Machine-learning estimates.

ML-r2SCAN+rVV10 run on LaInO3(100) (orthorhombic perovskite structure) covered by Pd(111) finished: interfacial distance = 1.86 Å
ML-DFT-r2SCAN run on rhombohedral Sc9GaSi2Ni in R3m finished: absorptive part ε2 of the interband dielectric function averaged from 800 to 2500 nm = 32.0
ML-DFT-HSE06 run on trigonal Ca3Be2TiSi2As6O20 in P-3c1 finished: predicted minimum direct energy gap = 4.02 eV
ML-r2SCAN+rVV10 run on SrSc2Se4 in Cmcm finished: Young's modulus = 89 GPa
ML-DFT-r2SCAN run on trigonal InGeSbPd in P-3m1 finished: ε2^inter(1 eV) = 43.2
ML-r2SCAN+SOC run on orthorhombic MgLu2O4 in Cmcm finished: r2SCAN+SOC band gap = 3.57 eV
ML-r2SCAN+rVV10 shifted to the HSE06 gap run on monoclinic InPaBr5 in C2/c finished: photon energy at which the direct absorption coefficient reaches 10 μm⁻¹ = 5.41 eV
ML-DFT-r2SCAN run on monoclinic La2Ge2C3N7 in C2/m, T/K = 300 finished: heat-carrier mean free path (median) = 28.0 nm